Estimates, from a fitted model

Columns: ML-estimated energy of formation [eV atom⁻¹]; ML-estimated thermal conductivity κ [W/(m K)]; ML-estimated bulk modulus [GPa]
Sc1.9Ga0.1S3, -2.1 2.8 73
Sr2Al3, -0.27 12 43
cesium phosphate, -2.5 0.8 32
Cu2BrHO5, -0.50 1.7 38
Cd4GeS6Co0.0049Fe0.0001, -0.68 1.6 46
Li15Mo3N11, -0.73 6.2 67
V3O4, -2.5 6.7 190
Bi8S9, -0.31 0.9 41
H2Cl, -0.34 3.1 4.6
Pr2CuBr8, -1.7 0.54 22
MoBr6 (Pnma), -0.53 1.0 11
Rb2GeCl6, -1.7 0.9 13
LaAu5, -0.42 27 110
MgNi (Fd-3m), -0.15 100 90
Sc0.99Fe0.01N0.87O0.1, -2.2 13 210
In5P3, -0.23 4.0 56
RhZn2, -0.40 48 130
AsAuO4, -0.8 7.0 24
BaI1.2Br0.8, -2.3 0.77 24
ReAgTe4, -0.09 1.1 42
Ca2PdO4, -2.2 4.2 130
In0.491Si0.491Pd0.828Au0.19, -0.50 28 130
La0.98Fe0.96V0.04O3, -2.9 5.1 170
nickel dioxide, -0.77 61 75